Values estimated by a neural network for materials that may not exist (not calculations).

With ML-r2SCAN, we obtain for YNi2Sn3 (P63/m) a density of 7.73 g/cm³.